{"formula": "V2Mo2O11", "sg": "#8", "xc": "ML-r²SCAN shifted to the HSE06 gap", "ideal solar cell efficiency for a 0.5 μm thick absorber with direct absorption only [%]": 3.8}
{"formula": "BaSnWO6", "sg": "#149", "xc": "ML-r2SCAN meta-GGA", "ρ_calc [g cm⁻³]": 6.20}
{"formula": "Hf3V8ZnPd3", "sg": "#99", "xc": "ML-r2SCAN meta-GGA", "ρ_0λ product [×10⁻¹⁶ Ω m²]": 18.7}
{"formula": "Mn5GaSi", "sg": "#166", "xc": "ML-r2SCAN meta-GGA", "lowest plasmon frequency [eV]": 17.3}
{"formula": "OSb", "sg": "P21/c", "xc": "ML-r²SCAN+rVV10 and r²SCAN", "wavenumber of the most intense infrared band [cm^-1]": 443}
{"formula": "La4Au3Sn (111) surface", "sg": "#25", "xc": "ML-r2SCAN meta-GGA", "isotropic surface stress f (tensile positive) [N/m]": 0.83}
{"formula": "MoCu5Zn7", "sg": "Imm2", "xc": "ML-r2SCAN meta-GGA", "absorptive part of the interband relative permittivity at 1.5 eV": 31.0}
{"formula": "Be4H7Cl", "sg": "#31", "xc": "ML-r²SCAN+rVV10", "average sound velocity [km s⁻¹]": 3.94}